Estimated by a model fitted to DFT

The Ga-Zr pair (Ga_O–Zr_Al) in corundum (aluminum(III) oxide) was studied in estimated HSE06 hybrid DFT (remark: shallow levels aren't counted), where its transition level above valence band (0/-1) equals 5.63 eV.